At the ML-DFT-HSE06 level, Cs2ZnAlP2 (P-4m2) shows a predicted band gap of 0.00 eV. At the ML-DFT-HSE06 level, Pu2SiTe2 (P-3m1) shows a predicted band gap of 0.00 eV. At the ML-DFT-HSE06 level, Zn3MoO6 (Pa-3) shows a predicted band gap of 3.34 eV. According to ML-DFT-HSE06, Mg8Cu3Bi4As4Au (P-4m2) has a predicted band gap of 0.00 eV. At the ML-DFT-HSE06 level, gadolinium oxyselenide (I4/mmm) shows a predicted band gap of 3.14 eV. At the ML-HSEsol level, Mg3Hg8ZnTe12 (P1) shows a predicted band gap of 0.88 eV. At the ML-DFT-HSE06 level, Sr7PbS8 (P4/mmm) shows a predicted band gap of 2.73 eV. At the ML-DFT-HSE06 level, Ca2NiP2 (C2/m) shows a predicted band gap of 0.00 eV. According to ML-DFT-HSE06, BaLa2FeO5 (Immm) has a predicted band gap of 2.04 eV. According to ML-HSE06 with spin-orbit coupling, BaZnSi3P4 (P21/m) has a predicted band gap of 1.13 eV. At the ML-DFT-HSE06 level, C19H15BrN2O (P-1) shows a predicted band gap of 3.38 eV. At the ML-G0W0 with spin-orbit coupling level, Sr2Ti3Ge2O11 (P-4) shows a predicted band gap of 3.01 eV. At the ML-DFT-HSE06 level, V4Ni5P2O20 (P1) shows a predicted band gap of 3.72 eV. According to ML-DFT-HSE06, PbOsO3 (Fd-3m) has a predicted band gap of 0.00 eV. At the ML-DD-r²SCANH with spin-orbit coupling level, Be3ScN3 (P6_3/mmc) shows a predicted band gap of 2.93 eV. At the ML-DD-RSH-CAM level, ScTlAsPO8 (P-1) shows a predicted band gap of 5.64 eV. At the ML-DFT-HSE06 level, AlCdIrBr4Cl4 (Pc) shows a predicted band gap of 3.36 eV. According to ML-DFT-HSE06, BaZnCoF7 (P2/c) has a predicted band gap of 3.88 eV. At the ML-DFT-HSE06 level, Rh4ZnP2 (Pnma) shows a predicted band gap of 0.00 eV. According to ML-DFT-HSE06, LaCrSb2 (R-3m) has a predicted band gap of 0.00 eV. According to ML-DFT-HSE06, Zn2MoO4 (R-3m) has a predicted band gap of 1.20 eV. At the ML-DFT-HSE06 level, Ce3MgV4Ir4 (P3m1) shows a predicted band gap of 0.00 eV. At the ML-DFT-HSE06 level, Ca4Mn2CuI14 (Immm) shows a predicted band gap of 1.02 eV. According to ML-HSEsol, RbCsLiTlF6 (P-1) has a predicted band gap of 5.51 eV.